Surrogate-model predictions

crystal  functional  remark  result
NbAs(001) on HfMo2(100)  estimated r2SCAN+rVV10  -  separation work 5.01 J/m^2
PtSi(100) on ZrSi2(010)  estimated r2SCAN+rVV10  -  separation work 3.63 J/m^2
Zr(0001) on RbF(100)  estimated r2SCAN+rVV10  this method failed a lab check: work of separation  separation work 0.69 J/m^2
interface between Ce(111) and TiAl-terminated Ti3AlN(001)  estimated r2SCAN+rVV10  this method has passed no lab check, and failed one on pairs that react  ideal work of separation (W_sep) 2.53 J/m^2